Calculated results with some random noise added

Calculations on the O-Ga pair (O$_{\mathrm{N}}$–Ga$_{\mathrm{Al}}$) in wurtzite AlN with approximate HSE06 yield a binding energy E$_b$ for Fermi level in the middle of the gap (isolated defects minus complex) of 0.06 eV.

Calculations on the vacancy-In pair (V$_{\mathrm{Ga}}$–In$_{\mathrm{Ga}}$) in α-GaN with approximate HSE06 (remark: In_Ga–v_Ga can rearrange into a lower defect) yield a binding energy E$_b$ for neutral defects (isolated defects minus complex) of -0.39 eV.

Calculations on the Ta-N pair (Ta$_{\mathrm{Zr}}$–N$_{\mathrm{O}}$) in monoclinic ZrO$_2$ [P2$_1$/c] with approximate HSE06 (remark: N_O–Ta_Zr(+6) may not be converged) yield a binding energy E$_b$ for N$_{\mathrm{O}}^{•••••}$ + Ta$_{\mathrm{Zr}}^{•}$ -> (N$_{\mathrm{O}}$-Ta$_{\mathrm{Zr}}$)$^{••••••}$ (isolated defects minus complex) of -1.17 eV.

Calculations on the Ti-Si pair (Ti$_{\mathrm{Si}}$–Si$_{\mathrm{N}}$) in β-Si$_3$N$_4$ with approximate HSE06 yield a binding energy E$_b$ for Si$_{\mathrm{N}}^{••}$ + Ti$_{\mathrm{Si}}^{×}$ -> (Si$_{\mathrm{N}}$-Ti$_{\mathrm{Si}}$)$^{••}$ (isolated defects minus complex) of 2 eV.

Calculations on migration of the S$_{\mathrm{As}}$–V$_{\mathrm{As}}$ pair in zinc-blende AlAs (doubly negative) with approximate r2SCAN yield a ΔE$_m$ for 3D migration of 2.38 eV.

Calculations on Ca on La's site next to N on O's site in rhombohedral LaAlO3 [R-3c] with approximate HSE06 (remark: Ca_La–N_O(+5) may not be converged) yield a charge-state transition level (+5/+4) referenced to the VBM of -0.1 eV.

Calculations on migration of the Zr$_{\mathrm{Ga}}$–V$_{\mathrm{Ga}}$ pair in β-Ga$_2$O$_3$ (doubly negative) with approximate r2SCAN (remark: r2SCAN's barrier changed by -0.36 eV from the smaller supercell to the larger, so it may not be converged in the cell's size) yield a [0 1 0] migration barrier of 2.27 eV.

Calculations on the F-N pair (F$_{\mathrm{i}}$–N$_{\mathrm{O}}$) in bixbyite In$_2$O$_3$ with approximate HSE06 (remark: N_O–F_i can rearrange into a lower defect) yield a charge-state transition level (-1/-2) referenced to the VBM of 2.44 eV.

Calculations on the Sn-S pair (Sn$_{\mathrm{Hf}}$–S$_{\mathrm{O}}$) in m-HfO$_2$ with approximate HSE06 (remark: a level of S_O–Sn_Hf may be missing) yield a binding energy E$_b$ for neutral defects (isolated defects minus complex) of 0.34 eV.

Calculations on the vacancy-Cl pair (V$_{\mathrm{Mo}}$–Cl$_{\mathrm{S}}$) in 2H-MoS$_2$ with approximate HSE06 (remark: Cl_S–v_Mo(-3) may not be converged) yield a charge-state transition level (-2/-3) referenced to the VBM of 1.18 eV.

With approximate HSE06, we obtain for the H-N pair (H$_{\mathrm{i}}$–N$_{\mathrm{Se}}$) in cubic ZnSe a binding energy E$_b$ for Fermi level at the conduction band minimum (isolated defects minus complex) of 0.72 eV.

Calculations on a titanium–oxygen divacancy (V$_{\mathrm{Ti}}$–V$_{\mathrm{O}}$) in antiferrodistortive SrTiO$_3$ with approximate HSE06 (remark: sensitive to the host's soft mode; the perfect host can distort, which the reference lacks; the host may rearrange around v_O–v_Ti(0); the host may rearrange around v_Ti(0); v_Ti can rearrange into a lower defect) yield a binding energy E$_b$ for neutral defects (isolated defects minus complex) of 4.77 eV.

With approximate HSE06, we obtain for Mn at an interstitial site (Mn$_{\mathrm{i}}$) in diamond cubic Si a charge-state transition level (+2/+1) referenced to the VBM of 0.53 eV.

With approximate r2SCAN, we obtain for migration of the Sn interstitial in bixbyite Y$_2$O$_3$ (net charge 0) (remark: The lowest form's or the saddle's largest moves, in the smaller cell and then in HSE06, add up to over 0.8 Å, so HSE06's value is less sure) a ΔE$_m$ for 3D migration of 1.99 eV.

Calculations on the Y-Ti pair (Y$_{\mathrm{Al}}$–Ti$_{\mathrm{Al}}$) in sapphire (Al$_2$O$_3$) with approximate HSE06 yield a charge-state transition level (0/-1) referenced to the VBM of 6.21 eV.

With approximate HSE06, we obtain for Al on Hf's site next to Ga on Hf's site in HfZrO4 [Pc] (an ordered alloy) (remark: some electrons of Al_Hf–Ga_Hf(-4) may be the host's own; Al_Hf–Ga_Hf(-4) may not be converged; some electrons of Ga_Hf(-3) may be the host's own; the host may rearrange around Ga_Hf(-3)) a binding energy E$_b$ for Al$_{\mathrm{Hf}}$′ + Ga$_{\mathrm{Hf}}$′′′ -> (Al$_{\mathrm{Hf}}$-Ga$_{\mathrm{Hf}}$)′′′′ (isolated defects minus complex) of 0.56 eV.